Values estimated by a neural network for possibly hypothetical materials (not simulated directly).

We ran ML-DFT-r2SCAN on a (110)-oriented RhPd2Al3 surface (space group P4/mmm) and found that its work function is 4.88 eV.
We ran ML-DFT-r2SCAN on a (20-1)-oriented Eu2Zr3N5 surface (space group C2/m) and found that its work function is 2.15 eV.
When the (100) surface of Th3Ir2Ga2 (space group Immm) is calculated with ML-DFT-r2SCAN, the work function is 3.36 eV.
We ran ML-DFT-r2SCAN on a (0001)-oriented LaYB4C2 surface (space group R-3m) and found that its work function is 2.50 eV.